Rough figures, taken from calculations and perturbed at random.

This section concerns a rhombohedral MoS2 (0001)/hexagonal CdSe (10-10) heterostructure, whose conduction offset (film less substrate) in approximate r2SCAN+rVV10 with HSE06 band edges is 0.56 eV.
The table lists the approximate r2SCAN+rVV10 with HSE06 band edges conduction offset (film less substrate) for Amm2 BaTiO3(010) on I4/mmm Bi2O2Se(103) as about 0.8 eV.
Approximate r2SCAN+rVV10 with HSE06 band edges predicts the conduction offset (film less substrate) for Fm-3m K2S(110) on Fm-3m MgO(100) to be about -2.3 eV.
Question: For an orthorhombic SrN6 (011)/cubic InP (110) heterostructure, what is the conduction offset (film less substrate) in approximate r2SCAN+rVV10 with HSE06 band edges? Answer: about 1.43 eV.
The entry for Fm-3m LaN(100) on P21/c La2SiO5(10-1) records the approximate r2SCAN+rVV10 with HSE06 band edges conduction offset (film less substrate) as -2.56 eV.
Approximate r2SCAN+rVV10 with HSE06 band edges | an orthorhombic PbZrO3 (001)/monoclinic Al2O3 (100) heterostructure | conduction offset (film less substrate) | about -2.5 eV
System: a rhombohedral LaSb5O12 (10-11)/olivine-type Ca2GeO4 (101) heterostructure; functional: approximate r2SCAN+rVV10 with HSE06 band edges; conduction offset (film less substrate): about -0.41 eV.
Note that the approximate r2SCAN+rVV10 with HSE06 band edges conduction offset (film less substrate) for a tetragonal ScVO4 (101)/tetragonal AlGaAs2 (112) [zincblende (110)] heterostructure is -0.71 eV.
For the conduction offset (film less substrate) of P63/mmc WS2(0001) on Fddd BaAu2P4(001), approximate r2SCAN+rVV10 with HSE06 band edges yields about 0.4 eV.
The conduction offset (film less substrate) that approximate r2SCAN+rVV10 with HSE06 band edges assigns to a cubic PbSe (100)/orthorhombic GeAsSe (001) heterostructure is -0.97 eV.
